# Predictions of a model fitted to DFT for known or invented materials (not simulated directly)

When the (001) surface of SrTiW2 (P4/nmm) is calculated with ML-r2SCAN, the WF is 2.77 eV.

We ran ML-r2SCAN on (Yb,Y)O<sub>x</sub>-inserted amorphous SiO<sub>2</sub>/HfO<sub>2</sub> (inserted cations: 75% Yb, 25% Y) (remark: a learned potential made the glass; this method failed a lab check; the HfO2 is largely crystalline) and found that its ΔVt is -0.297 V.

When Li<sub>31</sub>N<sub>48</sub> (P-31m) is calculated with ML-r2SCAN, the bulk modulus K is 56 GPa.

We ran ML-r²SCANh on K<sub>4</sub>Rb<sub>2</sub>Li<sub>4</sub>NiS<sub>6</sub> (P2<sub>1</sub>) and found that its total (electronic + ionic) dielectric constant is 8.4.

When titanium substituting for vanadium in Ag<sub>2</sub>V<sub>4</sub>O<sub>11</sub> (C2/m) is calculated with ML-r²SCAN with HSE06 band edges (remark: further charges may be stable), the charge-state transition level (0/−1) referenced to the VBM is 0.60 eV.

When the (001) surface plane of Ba<sub>2</sub>PdH<sub>4</sub> (P2<sub>1</sub>/c) is calculated with ML-r²SCAN+rVV10, the ionization potential is 3.21 eV.

We ran ML-r2SCAN on LaTaO4 (Pbcn) and found that its average lattice thermal conductivity κ<sub>L</sub> at 300 K without isotope scattering (Boltzmann transport equation, r2SCAN) is 2.86 W/(m·K).

When LiCa<sub>3</sub>Mn<sub>4</sub>F<sub>15</sub> (P2<sub>1</sub>) is calculated with ML-r²SCAN+U, the ΔE<sub>f</sub> is -3.47 eV atom⁻¹.

We ran ML-r²SCAN+rVV10 with HSE06 band edges on α-cristobalite-structured SiO<sub>2</sub>(111) covered by Ru(0001) and found that its barrier height Φ<sub>Bn</sub> is 4.67 eV.

When Cs<sub>4</sub>GeSiS<sub>6</sub> (P1) is calculated with ML-r²SCAN+rVV10, the effective mass of electrons is 2.39 m0.

When CsNa<sub>2</sub>VO<sub>4</sub> (P31m) is calculated with ML-r2SCAN, the effective mass of electrons is 6.9 m0.

We ran ML-r²SCAN+U on the (311) surface plane of BaGd<sub>2</sub>O<sub>4</sub> (Fd-3m) and found that its ionization potential is 3.51 eV.

When BaCaMgSbP (Cmc21) is calculated with ML-r²SCAN and r²SCAN+rVV10, the total (electronic + ionic) dielectric constant is 15.5.

We ran ML-r²SCAN+U on MgHo<sub>2</sub>NiO<sub>5</sub> (Immm) and found that its hole effective mass m<sub>p</sub>* is 1.28 m0.

When a barium vacancy in LiBa<sub>2</sub>GaS<sub>4</sub> (P2<sub>1</sub>/m) is calculated with ML-r²SCAN with HSE06 band edges (remark: further charges may be stable), the charge-state transition level (0/−1) referenced to the VBM is 0.62 eV.

We ran ML-r2SCAN on Mo3O5 (C2/c) and found that its shear modulus μ is 86 GPa.